Rough figures, taken from calculations and perturbed at random.

Entry for O in an interfacial interstitial site of the Ge-on-Si(001) heterostructure (1.69×10¹⁴ cm⁻²) (remark: a nearly equal site gives another shift): approximate hybrid DFT (HSE06) impurity energy in bulk germanium relative to bulk silicon = about 1.6 eV.
Going by approximate DFT (r2SCAN), the dopant energy in bulk In0.5Ga0.5As relative to bulk InP for Be in place of Ga or In at the interface of In0.5Ga0.5As on InP(001) (1.43×10¹⁴ per cm²) should be about -0.31 eV.
If approximate hybrid DFT (HSE06) is used for the copper interstitial defect at the interface formed by Si0.75Ge0.25 on the (001) face of silicon (1.69×10¹⁴ cm⁻²) (remark: the alloy is an ordered stand-in), the resulting dopant energy difference (Si0.75Ge0.25 interior minus Si interior) is 0.11 eV.
The approximate hybrid DFT (HSE06) number for the dopant energy difference (Si0.5Ge0.5 interior minus Si interior) of Se replacing Ge or Si at the interface between Si0.5Ge0.5 and the Si(111) substrate (1.95×10¹⁴ cm⁻²) (remark: the alloy is an ordered stand-in) is 0.0 eV.
[approximate hybrid DFT (HSE06)] The dopant energy in bulk In0.5Al0.5P relative to bulk In0.5Ga0.5P for an interfacial Ge impurity occupying the Al, Ga or In site in the In0.5Al0.5P-on-In0.5Ga0.5P(001) heterostructure (1.55×10¹⁴ cm⁻²) is about 0.01 eV.
This section concerns interfacial Cd occupying Al or Ga lattice sites in the Al0.25Ga0.75N/GaN(0001) heterostructure (2.85×10¹⁴ cm⁻²), whose dopant energy in bulk Al0.25Ga0.75N relative to bulk GaN in approximate hybrid DFT (HSE06) is about -0.06 eV.
If approximate DFT (r2SCAN) is used for the Al0.5Ga0.5As/GaAs(001) heterojunction with an interfacial Cu interstitial (1.56×10¹⁴ cm⁻²), the resulting dopant energy in bulk Al0.5Ga0.5As relative to bulk GaAs is -0.23 eV.
The dopant energy in bulk Al0.25Ga0.75N relative to bulk GaN for Ge in place of Al or Ga at the interface of Al0.25Ga0.75N on GaN(0001) (2.85×10¹⁴ per cm²), according to approximate hybrid DFT (HSE06), is about 0.08 eV.
Approximate DFT (r2SCAN) predicts the dopant energy in bulk In0.25Ga0.75As relative to bulk GaAs for interfacial Mg occupying Ga or In lattice sites in the In0.25Ga0.75As/GaAs(001) heterostructure (1.56×10¹⁴ cm⁻²) to be about -0.3 eV.
With exchange and correlation described by approximate hybrid DFT (HSE06), the dopant energy difference (Si0.75Ge0.25 interior minus Si interior) for Al replacing Ge or Si at the interface between Si0.75Ge0.25 and the Si(110) substrate (1.19×10¹⁴ cm⁻²) (remark: the alloy is an ordered stand-in) is about -0.25 eV.
